interface of In$_x$Ga$_{1-x}$As (x = 0.8125) with In$_{0.1875}$Al$_{0.75}$Ga$_{0.0625}$As, (001) orientation, at the in-plane lattice constant of In$_{0.875}$Al$_{0.125}$As by ML-HSE06 with spin–orbit coupling (remark: this method failed a lab check) => conduction band offset of In$_{0.1875}$Al$_{0.75}$Ga$_{0.0625}$As with respect to In$_{0.8125}$Ga$_{0.1875}$As 0.9 eV
NaGaSeS (I212121) by ML-r2SCAN and r2SCAN+rVV10 => low-frequency dielectric constant 8
amorphous Fe74S9P8Zr9 by ML-r²SCAN (remark: a learned potential made the glass) => formation energy per atom -0.2 eV/atom
TiAl$_2$/α-Ga$_2$O$_3$(11$\bar{2}$0) Schottky junction by ML-r2SCAN with HSE06 band edges (remark: this method failed a lab check) => n-type SBH 0.1 eV
a-Al-Si-Y-Sr-O (cation ratio Al:Si:Y:Sr = 68:19:8:5) by ML-r2SCAN+rVV10 (remark: a learned potential made the glass) => density (d) 3.2 g/cm³
Na$_2$HPO$_4$·H$_2$O (P$\bar{1}$) by ML-r²SCAN => low-frequency dielectric constant 5.6
ordered Hf$_{0.75}$Zr$_{0.25}$S$_2$ (R$\bar{3}$m), substitutional lanthanum on the hafnium site, optimal growth conditions for forming the defect by ML-r2SCAN+rVV10 with HSE06 band edges (remark: further charges may be stable) => defect formation energy at mid-gap 1.7 eV
KCuThS$_3$ (Cmcm) by ML-r²SCAN => high-frequency dielectric constant ε$_∞$ (r2SCAN) 5.1
(1 0 0)-oriented HgCd$_2$Te$_2$Se surface (Cmc2$_1$), from the bulk band edges by ML-HSE06 => ionization energy 5.7 eV
LuAlZn3Ag12Sn3 (P321) by ML-r²SCAN => ΔH$_f$ 0.0 eV/atom
TlGdS2Cl2 (P2/m), temperature: 300 by ML-r2SCAN+D4 => κ$_L$ (avg., isotopically pure, 300 K, r2SCAN-BTE) 0.8 W/(m K)
trigonal Na2ThF6 (No. 150) by ML-r²SCAN => estimated energy band gap 7.4 eV